# Approximate values from a learned model (not first-principles results)

When AlCd2AgO4 (I-42m) is calculated with ML-hybrid DFT (HSE06), the electronic permittivity is 4.05.
When Rb3YB2O6 (P-3m1) is calculated with ML-r2SCAN+rVV10, the shear modulus is 27.1 GPa.
We ran an ML model of the study of adsorption in HSE06 (starting from r2SCAN's structures) on the (10-1) facet of C18H16BNO4 (Cc) and found that its adsorption energy of CO by HSE06 is -0.20 eV.
We ran ML-r2SCAN+rVV10 on the (112) facet of In9Y12Ge2S11 (P42/nmc) and found that its work function is 3.46 eV.
We ran ML-DFT (r2SCAN) on Nb2FePd9 (P4/mmm) and found that its plasma frequency is 2.21 eV.
When VSr2O4 (Pbam) is calculated with ML-r2SCAN+U, the formation energy is -2.93 eV per atom.
We ran ML-r2SCAN+rVV10 on V5RbTe8 (P2/m) and found that its shear modulus is 23.7 GPa.
We ran ML-r2SCAN+rVV10 on monolayer PtS2/Co(0001) and found that its unrelaxed work of separation is 1.61 J/m².
When a neutral K vacancy in KGeTaO5 (C2/c) (in the potassium-rich limit) is calculated with ML-r2SCAN+U, the formation energy is 5.75 eV.
We ran ML-DFT (r2SCAN) on the (001) facet of AlIn2Cu3O6 (C2/m) (from the bulk band edges) and found that its ionization energy is 4.71 eV.
We ran ML-r2SCAN+rVV10 with HSE06 band edges on P63/mmc Ti(10-10) on Aea2 Si2CN4(100) (remark: this method failed a lab check) and found that its electron barrier is 2.68 eV.
When the Ni3C(01-12)/RbSmSe2(0001) interface, coincidence cell 2 is calculated with ML-r2SCAN+rVV10 with HSE06 band edges (remark: this method failed a lab check; 4f levels left out), the electron barrier is 2.50 eV.